formula & functional & remark & gravimetric density [g/cm^3] \\
\hline
a-HfO2–SnO2–Ga2O3–In2O3 (37.7 mol% HfO2, 36.5 mol% SnO2, 14.5 mol% Ga2O3, 11.3 mol% In2O3) & ML-r²SCAN+rVV10 & a learned potential made the glass & 7.26 \\
Ta64Ti13B23 metallic glass (at.%) & ML-r2SCAN & a learned potential made the glass & 13.53 \\
a-La27As25Te9Se39 (at.%) & ML-r²SCAN+rVV10 & a learned potential made the glass & 5.55 \\
a-Sc2O3–P2O5 (65 mol% Sc2O3, 35 mol% P2O5) & ML-r²SCAN+rVV10 & a learned potential made the glass & 3.35 \\
a-TiO2–Al2O3–MgO (60.6 mol% TiO2, 29 mol% Al2O3, 10.3 mol% MgO) & ML-r²SCAN+rVV10 & a learned potential made the glass & 3.56 \\
amorphous Si27As32Se41 & ML-r²SCAN+rVV10 & a learned potential made the glass & 3.66 \\
amorphous Ta69Ti17B14 oxide & ML-r²SCAN+rVV10 & a learned potential made the glass & 6.46 \\
amorphous Ni48Zr44Si8 & ML-r2SCAN & a learned potential made the glass & 7.37 \\
amorphous Ge19Se71Te10 & ML-r²SCAN+rVV10 & a learned potential made the glass & 4.36 \\
a-Na2O–SiO2–ZnO (77 mol% Na2O, 14.2 mol% SiO2, 8.8 mol% ZnO) & ML-r²SCAN+rVV10 & a learned potential made the glass & 3.00 \\
a-ZrO2–SiO2–WO3 (65 mol% ZrO2, 21 mol% SiO2, 14 mol% WO3) & ML-r²SCAN+rVV10 & a learned potential made the glass & 5.00 \\
a-Ga2O3–SiO2–SnO2–Nb2O5 (36.9 mol% Ga2O3, 32.6 mol% SiO2, 25.5 mol% SnO2, 5 mol% Nb2O5) & ML-r²SCAN+rVV10 & a learned potential made the glass & 4.67 \\